ML-DFT-r2SCAN predicts that cubic AuZnGe (F-43m) has a mass density of 10 g cm⁻³.

ML-r2SCAN+U+rVV10 predicts that monoclinic MnFeCl4 (C2/m) has an electron density-of-states effective mass of 5 m_e.

ML-r2SCAN and r2SCAN+rVV10 gives Pb2S3 (P21/m) a highest infrared-active longitudinal optical mode frequency of 338 cm-1.

ML-r2SCAN+rVV10 gives triclinic In4Sn4Sb8Se7S15 (P-1) a mass density of 5.0 g cm⁻³.